Estimated by a model fitted to DFT

ML-r2SCAN+rVV10 gives titanium dioxide (101) [I4₁/amd] grown on orthorhombic Bi₂GeO₅ (100) a work of separation (WoS) of 0.9 J/m².
ML-r2SCAN+rVV10 predicts that hexagonal molybdenum mononitride (101̄1) grown on cubic Laves phase PrPt₂ (110) has a work of separation (WoS) of 3.23 J/m².